Machine-learning estimates, not calculations

Crystal	Functional	Remark	Work of separation [J/m^2]
P2_13 CoSi(111) on top of R-3m Ca2Pt3O8(0001)	ML-r2SCAN+rVV10	this method failed a lab check: work of separation	1.94
P4/mmm TiAlN2(110) [rock salt (100)] on Pca21 PtGeSe(100)	ML-r2SCAN+rVV10	this method failed a lab check: work of separation	1.93
Fm-3m TaN(100) on Pm-3m YAg(100)	ML-r2SCAN+rVV10	-	3.05
Fd-3m HfW2(111) on top of F-43m TmNiSb(100)	ML-r2SCAN+rVV10	this method failed a lab check: work of separation	3.55
P6_3/mmc Mg(10-10) on top of Pmn2_1 Cu2ZnSiS4(110)	ML-r2SCAN+rVV10	this method failed a lab check: work of separation	0.76
P42/mnm RuO2(101) on P4/mmm FePt(001)	ML-r2SCAN+rVV10	-	3.61
Cmcm Pd3Te2(021) on Pm-3m YZn(110)	ML-r2SCAN+rVV10	-	2.82
Pnma PdSi(101) on top of R-3m KSmS2(0001)	ML-r2SCAN+rVV10	this method failed a lab check: work of separation	0.32
P63/mmc Ru(10-10) on P6322 Ni3N(10-11)	ML-r2SCAN+rVV10	-	5.11
P-3m1 PdTe2(0001) on top of P6_3/mmc Li3P(0001)	ML-r2SCAN+rVV10	this method failed a lab check: work of separation	0.81
I4/m Ti5Te4(110) on top of R-3m GeSb2Te4(0001)	ML-r2SCAN+rVV10	this method failed a lab check: work of separation	0.37
CuAu(101) deposited on rhombohedral perovskite-structured LaAlO3(11−20)	ML-r2SCAN+rVV10	this method failed a lab check: a work of adhesion's change between two substrates	1.16
I4/mcm CoSn2(101) on Fm-3m Pb(100)	ML-r2SCAN+rVV10	-	0.95
P4/mmm FePt(001) on top of F-43m ZnSe(100)	ML-r2SCAN+rVV10	this method failed a lab check: work of separation	1.86
I4/mmm Bi2O2Se(112) on top of P6_3/mmc InGaO3(0001)	ML-r2SCAN+rVV10	-	0.92
C2/c Nb2O5(001) on top of P-3m1 ZrS2(0001)	ML-r2SCAN+rVV10	-	0.24